ML estimates (not simulated directly)

1. Mo2C (010)/CaMg2N2 (0001) interface: ML-r2SCAN+rVV10 with HSE06 band edges (remark: this method failed a lab check) p-type Schottky barrier height 1.72 eV
2. Fm-3m Pd(111) on Pm-3m TlBr(110): ML-r2SCAN+rVV10 with HSE06 band edges (remark: this method failed a lab check) p-type Schottky barrier height 1.43 eV
3. Mg (10-10)/CuAlSe2 (110) interface, coincidence cell 4: ML-r2SCAN+rVV10 with HSE06 band edges (remark: this method failed a lab check) p-type Schottky barrier height 1.47 eV
4. R32 Ni3Se2(10-11) on F-43m ZnTe(110): ML-r2SCAN+rVV10 with HSE06 band edges (remark: this method failed a lab check) p-type Schottky barrier height 0.78 eV